Estimated by a model fitted to DFT

surrogate HSE06 predicts that a F atom occupying a S lattice site neighboring a Ca atom occupying a Mo lattice site in molybdenite (MoS2) (P63/mmc, hexagonal) (remark: shallow levels aren't counted) has a transition level above valence band (0/-1) of 0.26 eV.
ML-HSE06 gives an In atom occupying a Mg lattice site neighboring a B atom occupying a Mg lattice site in MgO (Fm-3m, cubic) (remark: shallow levels aren't counted) a transition level above valence band (+2/0) of 5.15 eV.
ML-HSE06 gives a Si atom occupying a Zr lattice site neighboring a Ga atom occupying an O lattice site in monoclinic ZrO2 (remark: shallow levels aren't counted) a transition level above valence band (-1/-2) of 4.23 eV.
ML-predicted HSE06 gives a N monovacancy neighboring a Sn atom occupying an Al lattice site in w-AlN (remark: shallow levels aren't counted) a transition level above valence band (-1/-2) of 4.76 eV.
surrogate HSE06 predicts that a Lu atom occupying a Hf lattice site neighboring a C atom occupying a Hf lattice site in monoclinic HfO2 (P21/c, monoclinic) (remark: shallow levels aren't counted) has a transition level above valence band (0/-1) of 1.09 eV.
ML-predicted HSE06 gives La on Zr's site next to interstitial N in HfZrO4 (Pc) (an ordered alloy) (remark: shallow levels aren't counted) a transition level above valence band (+2/+1) of 1.39 eV.
ML-predicted HSE06 gives Mn in an interstitial position neighboring a Nb atom occupying a Ga lattice site in wurtzite GaN (P63mc, hexagonal) (remark: shallow levels aren't counted) a transition level above valence band (+2/+1) of 1.73 eV.
ML-HSE06 gives a Ni atom occupying a Ti lattice site neighboring a Mg atom occupying a Ti lattice site in rutile (TiO2) (remark: shallow levels aren't counted) a transition level above valence band (-2/-3) of 1.11 eV.
ML-predicted HSE06 gives Cu in an interstitial position neighboring a Cu atom occupying a B lattice site in cubic BN (remark: shallow levels aren't counted) a transition level above valence band (0/-1) of 2.72 eV.
ML-estimated HSE06 predicts that H in an interstitial position neighboring La on a lattice site in diamond cubic Si (Fd-3m, cubic) (remark: shallow levels aren't counted) has a transition level above valence band (+2/+1) of 0.13 eV.
estimated HSE06 gives H in an interstitial position neighboring a Te atom occupying an O lattice site in wurtzite ZnO (remark: shallow levels aren't counted) a transition level above valence band (+2/+1) of 0.01 eV.
ML-HSE06 gives C on Al's site next to interstitial K in α-Al2O3 (R-3c) (remark: shallow levels aren't counted) a transition level above valence band (+2/+1) of 4.32 eV.
ML-predicted HSE06 predicts that Cl in an interstitial position neighboring a single vacancy in diamond (C) (remark: shallow levels aren't counted) has a transition level above valence band (-1/-2) of 5.29 eV.
estimated HSE06 gives vanadium in an interstitial position neighboring a Ga atom occupying a Si lattice site in hafnon (HfSiO4) (remark: shallow levels aren't counted) a transition level above valence band (-2/-3) of 7.02 eV.
ML-predicted HSE06 predicts that N on O's site next to Ti on Be's site in wurtzite BeO (P63mc) (remark: shallow levels aren't counted) has a transition level above valence band (+1/0) of 5.31 eV.
ML-estimated HSE06 predicts that a Se monovacancy neighboring a Ga atom occupying a W lattice site in 2H-WSe2 (P63/mmc, hexagonal) (remark: shallow levels aren't counted) has a transition level above valence band (+1/0) of 0.19 eV.
surrogate HSE06 gives an O monovacancy neighboring an As atom occupying an O lattice site in α-quartz SiO2 (remark: shallow levels aren't counted) a transition level above valence band (+1/0) of 3.89 eV.
ML-HSE06 gives Cu on Ce's site next to In on Ce's site in ceria (CeO2) (Fm-3m) (remark: shallow levels aren't counted) a transition level above valence band (-3/-4) of 2.14 eV.
surrogate HSE06 predicts that Cl in an interstitial position neighboring a C atom occupying an O lattice site in rutile SnO2 (remark: shallow levels aren't counted) has a transition level above valence band (+3/+1) of 2.05 eV.
surrogate HSE06 gives Al on Si's site next to Al on Si's site in 4H-SiC (P63mc) (remark: shallow levels aren't counted) a transition level above valence band (0/-1) of 0.25 eV.
surrogate HSE06 gives a Si monovacancy neighboring a Ga atom occupying a Si lattice site in beta-Si3N4 (remark: shallow levels aren't counted) a transition level above valence band (-1/-2) of 1.7 eV.
ML-predicted HSE06 predicts that an In monovacancy neighboring a N atom occupying a P lattice site in cubic InP (F-43m, cubic) (remark: shallow levels aren't counted) has a transition level above valence band (-2/-3) of 0.99 eV.
surrogate HSE06 gives Be on In's site next to Ta on In's site in bixbyite In2O3 (Ia-3) (remark: shallow levels aren't counted) a transition level above valence band (+2/+1) of 0.5 eV.
ML-HSE06 gives vanadium in an interstitial position neighboring a Ga monovacancy in zinc-blende GaAs (remark: shallow levels aren't counted) a transition level above valence band (0/-1) of 0.34 eV.
ML-predicted HSE06 gives Nb on Zn's site next to O on Ga's site in InGaZnO4 (P2/m) (an ordered alloy) (remark: shallow levels aren't counted) a transition level above valence band (+4/+2) of 1.28 eV.
ML-HSE06 predicts that Na in an interstitial position neighboring Cu in an interstitial position in tetragonal GeO2 (remark: shallow levels aren't counted) has a transition level above valence band (+1/0) of 3.57 eV.
ML-estimated HSE06 gives F on O's site next to La on Y's site in cubic Y2O3 (Ia-3) (remark: shallow levels aren't counted) a transition level above valence band (0/-1) of 5.08 eV.
ML-predicted HSE06 predicts that a Na atom occupying a Sr lattice site neighboring a B atom occupying a Sr lattice site in tetragonal SrTiO3 (remark: shallow levels aren't counted) has a transition level above valence band (0/-2) of 3.22 eV.
ML-estimated HSE06 gives a N atom occupying an O lattice site neighboring an Al atom occupying a Ga lattice site in β-Ga2O3 (C2/m, monoclinic) (remark: shallow levels aren't counted) a transition level above valence band (+5/+4) of 0.26 eV.
ML-HSE06 gives Cl on O's site next to interstitial Co in hexagonal La2O3 (P-3m1) (remark: shallow levels aren't counted) a transition level above valence band (+2/+1) of 3.95 eV.
ML-estimated HSE06 predicts that a Ga atom occupying a Si lattice site neighboring a C atom occupying an O lattice site in zircon-type ZrSiO4 (remark: shallow levels aren't counted) has a transition level above valence band (0/-1) of 3.5 eV.